Estimates for ideal, clean interfaces

ML-estimated r²SCAN+rVV10 predicts that monoclinic NbTe2(20-1) grown on tetragonal Ta5Si3(110) has a work of separation of 1.92 J/m².
ML-estimated r²SCAN+rVV10 gives cubic NiAl(110) grown on rhombohedral B6P(0001) (remark: this method failed a lab check: work of separation) a work of separation of 3.25 J/m².
ML-estimated r²SCAN+rVV10 gives the interface between La(111) and ZnF2(110) (rutile type) (remark: this method failed a lab check: a work of adhesion's change between two substrates) a work of separation of 2.15 J/m².
ML-estimated r²SCAN+rVV10 gives Fm-3m KBr(110) on Fm-3m Li2S(110) a work of separation of 0.3 J/m².